ML-r2SCAN+rVV10 with HSE06 band edges gives monolayer PdSe2 supported on NbSe2 (remark: this method failed a lab check) an Ec − EF at the interface of 1.71 eV. ML-r2SCAN+rVV10 with HSE06 band edges predicts that monolayer SnSe supported on RuO2(110) (remark: this method failed a lab check) has an Ec − EF at the interface of 0.99 eV.